Estimated by a model fitted to DFT

Compound & Space group & Case & Functional & Migration barrier [eV] \\
\hline
TaN & P$\bar{6}$m2 & tantalum-vacancy-assisted migration of tantalum-site phosphorus, WC-type & ML-r2SCAN & 3.78 \\
Al$_2$O$_3$ & C2/m & migration of the tungsten interstitial, θ-phase, singly positive & surrogate r2SCAN & 0.8 \\
BeO & P63mc & vanadium migration by the interstitial mechanism, wurtzite, charge 0 & surrogate HSE06 & 1.3 \\
Cu$_2$O & Pn$\bar{3}$m & migration of the indium interstitial, cuprite, triply positive & ML-predicted r2SCAN & 0.58 \\
Au & Fm-3m & Ag migration by the vacancy mechanism, fcc, on Au's site, paired with a vacancy of Au & estimated r2SCAN & 0.91 \\
YF3 & Pnma & Au migration by the interstitial mechanism, orthorhombic, charge +1 & estimated HSE06 & 1.24 \\
In$_2$O$_3$ & Ia$\bar{3}$ & migration of the molybdenum interstitial, bixbyite, singly positive & ML-HSE06 & 1.54 \\
CoSi$_2$ & Fm$\bar{3}$m & cobalt-vacancy-assisted migration of cobalt-site calcium, fluorite-type & ML-r2SCAN & 2.78 \\
NiSi$_2$ & Fm$\bar{3}$m & silicon-vacancy-assisted migration of silicon-site tungsten, fluorite-type & estimated r2SCAN & 2 \\
WSe$_2$ & P6$_3$/mmc & migration of the hydrogen interstitial, bulk 2H, singly negative & surrogate r2SCAN & 0.87 \\
Si & - & migration of the zirconium interstitial, singly positive & ML-HSE06 & 2.36 \\
ZrSiO4 & I41/amd & Bi migration by the interstitial mechanism, zircon-type, charge +3 & surrogate r2SCAN & 1.21 \\